Surrogate-model predictions

iron rhodium (110)/Sc<sub>3</sub>InN(110) interface; estimated r²SCAN+rVV10; work of separation (WoS): 2.4 J/m^2
platinum silicide (100)/monoclinic alumina(100) interface; estimated r²SCAN+rVV10 (remark: this method failed a lab check: work of separation); work of separation (WoS): 0.6 J/m^2